Output of a DFT surrogate for real and hypothetical materials (not simulated directly)

1. rhombohedral In6Te10Se5 (R32, No. 155): ML-r2SCAN meta-GGA ε_elec from r2SCAN 9.7
2. SrYScTe4 (Pnma): ML-r2SCAN meta-GGA ε_elec from r2SCAN 8.2
3. CaSi2Se5 (P212121): ML-HSE06 hybrid DFT electronic dielectric constant 5.56
4. monoclinic CsAlP2Se7 (C2, No. 5): ML-r²SCAN and r²SCAN+rVV10 electronic dielectric constant 5.51
5. monoclinic Ag4CdP12 (P2_1/c, No. 14): ML-HSE06 hybrid DFT electronic dielectric constant 10.7
6. orthorhombic Y4HfV7O24 (Amm2, No. 38): ML-HSEsol electronic dielectric constant 4.15
7. ZnBe3Se4 (I-42m): ML-HSE06 hybrid DFT electronic dielectric constant 5.72
8. La2MgS4 (I4/mmm): ML-r2SCAN meta-GGA ε_elec from r2SCAN 6.56
9. orthorhombic BaSe (Cmcm, No. 63): ML-r2SCAN meta-GGA ε_elec from r2SCAN 5.07
10. rhombohedral AlIrO3 (R-3, No. 148): ML-HSE06 hybrid DFT electronic dielectric constant 5.21
11. monoclinic Y4TiO4Se4 (C2/m, No. 12): ML-HSE06 hybrid DFT electronic dielectric constant 6.91
12. monoclinic CrSbO4 (C2/c, No. 15): ML-r²SCANh electronic dielectric constant 4.41